## SrLaGe3 (Cmcm), (010) surface plane
ML-r2SCAN results
workfunction: 2.1 eV

## LaZr4Sc2Ti2W3 (Pmmm)
ML-r2SCAN results
estimated band gap: 0.0 eV

## Y2Zn5Ga3 (Ibam), (010) surface plane
ML-r2SCAN results
workfunction: 4.2 eV

## Rb2In2B2P4O16(OH)2 (P-1)
ML-r2SCAN results
electronic part of the relative permittivity at the r²SCAN level: 2.6

## CaLaMgSbO6 (P21), (111) surface plane
ML-r2SCAN results
surface energy γ: 1.5 J m-2

## NbV5Re6 (P4/mmm)
ML-r2SCAN results
bare plasma frequency ωpl: 5.5 eV

## LaBi3S6 (P21/m), (001) surface plane
ML-r2SCAN results
ionisation energy: 5.9 eV

## Fm-3m Rh(110) on R-3c Ga2O3(0001), fit 2
ML-r²SCAN+rVV10 with HSE06 band edges results
remark: this method failed a lab check
n-type SBH: 1.5 eV

## P63/mmc Ru(10-11) on Cmc21 Si2N2O(110)
ML-r²SCAN+rVV10 with HSE06 band edges results
remark: this method failed a lab check
n-type SBH: 4.1 eV

## Zn3Cu4SnBi8Se20 (Cmc21)
ML-r2SCAN results
bare plasma frequency ωpl: 0.8 eV

## Ir(001) on Al-ended V2AlC(0001) (211 MAX structure)
ML-r²SCAN+rVV10 results
remark: this method failed a lab check
work of interfacial separation per unit area: 5.5 J m-2

## CaTi2TeO8 (C2/m), temperature: 300
ML-r2SCAN results
average lattice thermal conductivity κL at 300 K without isotope scattering (Boltzmann transport equation, r2SCAN): 7 W/m·K

## Re2VAl (Fm-3m), (311) surface
ML-r2SCAN results
surface energy γ: 3.0 J m-2

## crystalline NbRu–HfO2 interface
ML-r2SCAN results
remark: a learned potential made the glass
rigid work of separation: 3.2 J m-2

## KLiSc2F8 (P31)
ML-HSE06 results
estimated band gap: 8.8 eV

## two-layer LaI2
ML-r²SCAN+rVV10 results
remark: this method failed a lab check
separation work: 0.21 J m-2

## C3H3N3S3 (P-1)
ML-HSE06 results
estimated band gap: 3.0 eV

## Cd2GeSiN4 (I-4)
ML-r2SCAN results
high-frequency dielectric constant: 5.7

## a-Hf0.62Zr0.2Al0.18O1.18N0.48
ML-r²SCAN+rVV10 results
remark: a learned potential made the glass
mass density ρm: 8.1 g/cm³

## SrBeZn2Ga2P4 (P4mm), temperature: 300
ML-r2SCAN results
average lattice thermal conductivity κL at 300 K without isotope scattering (Boltzmann transport equation, r2SCAN): 3 W/m·K

## CdSnGeO5 (C2/c)
ML-PBEsol+U results
high-frequency dielectric constant: 4.1

## In0.0625Al0.625Ga0.3125P/In0.0625Al0.625Ga0.3125As on Al0.5625Ga0.4375P(001)
ML-HSE06 + spin-orbit coupling results
remark: this method failed a lab check
Ec(In0.0625Al0.625Ga0.3125As) - Ec(In0.0625Al0.625Ga0.3125P): 0.1 eV

## LaRh3 in contact with ZnS(001)
ML-r2SCAN results
interface energy E_int: -0.8 J m-2

## a-Se47S31Ge14P8
ML-r²SCAN+rVV10 results
remark: a learned potential made the glass
mass density ρm: 3.4 g/cm³

## interface between Tl(0001) and LaAlO3(10−10)
ML-r²SCAN+rVV10 results
remark: this method failed a lab check
work of interfacial separation per unit area: 0.5 J m-2

## amorphous Ga34Ge17Sb16Se33
ML-r²SCAN+rVV10 results
remark: a learned potential made the glass
formation energy per atom (E_form): -0.2 eV atom⁻¹

## Mg0.375Cd0.125Zn0.5O/Ga0.875Al0.125N on ZnO(10−10)
ML-HSE06 + spin-orbit coupling results
remark: this method failed a lab check
Ev(Mg0.375Cd0.125Zn0.5O) - Ev(Al0.125Ga0.875N): -0.2 eV

## crystalline Mo3Nb on amorphous HfO2
ML-r2SCAN results
remark: a learned potential made the glass
rigid work of separation: 2.6 J m-2

## a-MgO–SiO2–TiO2 (48 mol% MgO, 46 mol% SiO2, 6 mol% TiO2)
ML-r2SCAN results
remark: a learned potential made the glass
formation energy per atom (ΔEf): -2.9 eV atom⁻¹

## Zn2Si10Ni3O25 (Pbcn)
ML-r²SCAN+U results
shear modulus of elasticity: 39 GPa

## AgGa5Se8 (P-42m)
ML-r²SCAN and r²SCAN+rVV10 results
static relative permittivity: 10

## Cd2Ti3O8 (C2/m), (111) surface plane
ML-r2SCAN results
surface energy γ: 0.8 J m-2